Ca11Tl4SnAu6O28 [Pmma] by ML-r2SCAN => clamped-ion dielectric permittivity ε(∞) 4.87
PbU3(PO4)3 [C2] by ML-r²SCAN+U => shear elastic modulus 40.7 GPa
ScHS(110) surface [I41md], from the bulk band edges by ML-r²SCAN+rVV10 => ionization energy 5.56 eV
Ti4CO5 [C2/m] by ML-r2SCAN => compression modulus 148 GPa
Sn [Fd-3m], dilute Cu solute by ML-r2SCAN => heat of solution with respect to the pure elemental solute 1.29 eV
CsK5LiYTe5 [P-1] by ML-r2SCAN => r2SCAN high-frequency relative permittivity 3.86
CuTi3S6 [R-3] by ML-PBEsol => predicted bandgap energy 0.00 eV
Bi2Se2S [R3m], Mg_Bi defect by ML-r²SCAN+rVV10 with HSE06 band edges (remark: further charges may be stable) => trap level E_t − E_v (0/-) 0.02 eV
Ca7HfN6 [Pbcn] by ML-r2SCAN => average electron effective mass 0.43 m₀
P4/mmm CuAu(001) on Fm-3m LiCl(100) by ML-r²SCAN+rVV10 with HSE06 band edges (remark: this method failed a lab check) => barrier height Φ_Bn 3.41 eV
Rb2NaYH6 [R-3m], interstitial Y by ML-DD-RSH-CAM (remark: further charges may be stable) => trap level E_t − E_v (+/0) 4.45 eV
Ca5Sb3 on Si(111) by ML-r²SCAN with HSE06 band edges (remark: this method failed a lab check) => barrier height Φ_Bn 0.47 eV